Estimated by a model fitted to DFT

## ZrO2, N interstitial, q = -1, tetragonal
ML-estimated r2SCAN results
migration barrier: 1.13 eV

## Y3Al5O12 (Ia-3d), vacancy-mediated tellurium diffusion, garnet, on O's site, paired with a vacancy of O, charge 0
ML-estimated HSE06 results
hopping barrier for long-range diffusion: 3.91 eV

## bulk 2H-WS2, interstitial La atom in charge state +3
ML-predicted r2SCAN results
energy barrier for diffusion (excluding formation): 1.51 eV

## SiC, interstitial Ru atom in the +4 charge state, 3C
surrogate r2SCAN results
rate-limiting migration barrier: 3.49 eV

## GeO2 (P42/mnm), Ag_Ge bound to a nearest-neighbour Ge vacancy in charge state -6, rutile
ML-predicted HSE06 results
energy barrier for diffusion (excluding formation): 2.48 eV

## wurtzite ZnO, In(Zn) diffusing via V(Zn), q = -1
estimated HSE06 results
rate-limiting migration barrier: 1.26 eV

## θ-Al2O3, diffusing Cr interstitials, q = +2
surrogate HSE06 results
energy barrier for diffusion (excluding formation): 0.79 eV

## silicon, Ca_Si with a neighbouring V_Si with charge -4
surrogate r2SCAN results
kinetic barrier to long-range diffusion: 2.58 eV